# Predictions of a model fitted to DFT for known or invented materials (not calculations)

Compound & Space group & Theory & Result \\
\hline
CoCuSb & P4/nmm & ML-r²SCAN & minimum Drude plasma frequency over polarization directions 4.16 eV \\
Ba2Cl6CsK & Amm2 & ML-r²SCAN shifted to the HSE06 gap with spin–orbit coupling & refractive index for 589 nm light polarised parallel to the c-axis 1.63 \\
Ba2DyMn2S2O2F3 & P1 & ML-r²SCAN & vibrational Helmholtz energy A_vib at 50 K 39.3 meV per atom \\
Ni2Pt3O8 & R-3m & ML-r²SCAN & bulk modulus of elasticity 135 GPa \\
BiTl2O4 & I41/a & ML-r²SCAN & C13 85 GPa \\
CrCu2O6P & C2/m & ML-r²SCAN+U shifted to the HSE06 gap & refractive index n (λ → ∞) 2.07 \\
Ta5TiV4 & P4/mmm & ML-r²SCAN & largest spin magnetic moment in an atom-centered sphere 1.43 μB \\
AgO6SnTe & C2/c & ML-r²SCAN & cv at 298 K 0.371 J/(g K) \\